Learned estimates of DFT results (not calculations).

TaSn2 on InP(001) was studied in ML-r²SCAN with HSE06 band edges (remark: this method failed a lab check), where its n-type Schottky barrier height equals 0.45 eV.